A fitted model's guesses for known or invented materials (not calculations)

We ran ML-r2SCAN with HSE06 band edges on an O_H center in monoclinic C₆H₆N₂S (space group P2₁/c, no. 14) (in the growth that favours it most) (remark: further charges may be stable) and found that its formation energy (EF = Eg/2) is 1.61 eV.
When Mo3Si on CdZnTe2(110) is calculated with ML-r2SCAN with HSE06 band edges (remark: this method failed a lab check), the n-type Schottky barrier height is 0.52 eV.
When LiAlSi(110) (F4̄3m) deposited on ZnSnSb₂(110) (I4̄2d) is calculated with ML-r2SCAN+rVV10 with HSE06 band edges, the valence-band edge of LiAlSi above that of ZnSnSb₂ is 0.05 eV.
When orthorhombic Y₂CoNiGe₄ (space group Amm2, no. 38) is calculated with ML-r2SCAN, the E_f is -0.67 eV/atom.
When amorphous tungsten-tellurium-selenium (25 at.% W, 33 at.% Te and 42 at.% Se) is calculated with ML-r2SCAN with HSE06's shift (remark: a learned potential made the glass; this method failed a lab check), the predicted Tauc bandgap Eg is 1.35 eV.
When Ca0.5Pb0.5Zr0.5Sn0.5O3/LaScO3 on Ba0.5Pb0.5SnO3(001) is calculated with an ML model of a dielectric-dependent hybrid + spin-orbit coupling (remark: this method failed a lab check), the conduction-band edge of LaScO₃ above that of Ca₀.₅Pb₀.₅Zr₀.₅Sn₀.₅O₃ is 0.86 eV.
We ran ML-r2SCAN+rVV10 on monoclinic Cd₄Sb₃As(111̄) (space group Pc, no. 7) and found that its surface formation energy is 0.53 J/m2.
We ran ML-r2SCAN on monoclinic Sr₂GaAlS₅ (space group Pm, no. 6) and found that its high-frequency dielectric constant ε∞ (r2SCAN) is 4.80.
When Mo2B2O9 (space group Pm) is calculated with ML-HSE06, the predicted band-gap energy is 3.50 eV.
When monoclinic Ag₃B₃Cl₈F₄ (space group P2₁, no. 4) is calculated with ML-r2SCAN, the conduction-band effective mass is 0.61 m0.
We ran ML-r2SCAN+U on orthorhombic GdBiCuO₄ (space group Pnnm, no. 58) and found that its predicted band-gap energy is 1.39 eV.
We ran ML-r2SCAN+rVV10 on the (001) surface of ThS2I2 (space group P-1) and found that its VBM depth below vacuum is 6.36 eV.
We ran ML-r2SCAN+rVV10 on trigonal Zn₃Te₂O (space group P3m1, no. 156) and found that its average linear thermal expansion coefficient at room temperature is 8.8 10⁻⁶/K.
When a C_O center in orthorhombic Sr₂In₂O₅ (space group Ima2, no. 46) is calculated with ML-r2SCAN with HSE06 band edges (remark: further charges may be stable), the acceptor ionization energy (0/-1) is 1.79 eV.
We ran ML-r2SCAN on trigonal Tl₂SnF₆ (space group P3̄m1, no. 164) and found that its ε_inf is 2.86.
We ran ML-r2SCAN on Na4RuO4 (space group P-1) (at 300 K) and found that its lattice thermal conductivity κ_pure of isotopically pure material is 3.4 W/(m K).